Task: estimate the ML-r2SCAN+U and HSE06 result for the strontium tantalum fluoride SrTaF7 (P21).
Answer: 11 component of the elastic stiffness tensor in Voigt notation 89 GPa

Q: What does ML-DFT-r2SCAN give for SrBaRh2Pd (Imm2)?
A: The 11 component of the elastic stiffness tensor in Voigt notation is 120 GPa.

Task: estimate the ML-DFT-r2SCAN result for BaSr3C8S8N8 (I-4).
Answer: 11 component of the elastic stiffness tensor in Voigt notation 44 GPa

Task: estimate the ML-DFT-r2SCAN result for RuRhAl2 intermetallic (P4/mmm).
Answer: 11 component of the elastic stiffness tensor in Voigt notation 392 GPa

Task: estimate the ML-DFT-r2SCAN result for Ti5VSi5 (C2/m).
Answer: 11 component of the elastic stiffness tensor in Voigt notation 319 GPa

Task: estimate the ML-DFT-r2SCAN result for ReFe3 intermetallic (R-3m).
Answer: 11 component of the elastic stiffness tensor in Voigt notation 345 GPa

Task: estimate the ML-r2SCAN+rVV10 and r2SCAN result for the bismuth aluminum sulfide Bi3AlS6 (Cmc21).
Answer: 11 component of the elastic stiffness tensor in Voigt notation 95 GPa

Q: What does ML-r2SCAN+rVV10 give for C20H44Li2P4 (P-1)?
A: The 11 component of the elastic stiffness tensor in Voigt notation is 20 GPa.

Task: estimate the ML-DFT-r2SCAN result for the indium gold fluoride In3AuF9 (C2/c).
Answer: 11 component of the elastic stiffness tensor in Voigt notation 82 GPa

Task: estimate the ML-DFT-r2SCAN result for Zr2Pd2Zn intermetallic (P4/mbm).
Answer: 11 component of the elastic stiffness tensor in Voigt notation 180 GPa

Task: estimate the ML-DFT-r2SCAN result for Fe2TeSe3 (Pm).
Answer: 11 component of the elastic stiffness tensor in Voigt notation 88 GPa

Task: estimate the ML-DFT-r2SCAN result for Li10Hf4Zn4GaSn (P4/mmm).
Answer: 11 component of the elastic stiffness tensor in Voigt notation 107 GPa